Surrogate-model predictions

CoAl(110) deposited on TiO2-ended cubic perovskite-type BaTiO₃(001) | ML-estimated r2SCAN+rVV10 (remark: this method failed a lab check: a work of adhesion's change between two substrates) | work of separation 1.8 J/m²
Fm-3m Cu(110) on I4/mmm Sr4P2O(001) | ML-estimated r2SCAN+rVV10 (remark: this method failed a lab check: work of separation) | work of separation 1.5 J/m²
cubic MgPd(111) grown on TaN(112̄0) (P6̄m2) | ML-estimated r2SCAN+rVV10 | work of separation 3.1 J/m²
Ir(001) deposited on C40-type NbSi₂(112̄1) | ML-estimated r2SCAN+rVV10 (remark: this method has passed no lab check, and failed one on pairs that react) | work of separation 5.3 J/m²
cubic Ir(100) grown on tetragonal Ta₂B(101) | ML-estimated r2SCAN+rVV10 | work of separation 6.3 J/m²
Im-3m Fe(111) on R-3m CdCl2(0001) | ML-estimated r2SCAN+rVV10 (remark: this method failed a lab check: work of separation) | work of separation 0.6 J/m²
rhombohedral Bi(0001) grown on cubic Ba₃SnO(111) | ML-estimated r2SCAN+rVV10 | work of separation 1 J/m²
orthorhombic RuB₂(001) grown on orthorhombic BaBr₂(001) | ML-estimated r2SCAN+rVV10 (remark: this method failed a lab check: work of separation) | work of separation 0.9 J/m²
hexagonal Ta₂AlC(0001) grown on TaN(101̄1) (P6̄m2) | ML-estimated r2SCAN+rVV10 | work of separation 5.1 J/m²
hexagonal Ta₃AlC₂(0001) grown on orthorhombic PbO(100) | ML-estimated r2SCAN+rVV10 (remark: this method failed a lab check: work of separation) | work of separation 1.1 J/m²
cubic NbN(100) grown on cubic PbTe(110) | ML-estimated r2SCAN+rVV10 (remark: this method failed a lab check: work of separation) | work of separation 1 J/m²
orthorhombic Ir₂Si(001) grown on orthorhombic Ag₃Sn(100) | ML-estimated r2SCAN+rVV10 | work of separation 2.5 J/m²